# Approximate values from a learned model for possibly hypothetical materials

amorphous Si89Y6Al5 oxynitride with 14% N | ML-r²SCAN (remark: a learned potential made the glass) | predicted gap with tail states: 3.96 eV
ZrO2–crystalline Ta3Ca interface | ML-r²SCAN (remark: a learned potential made the glass; this method failed a lab check) | EWF: 3.52 eV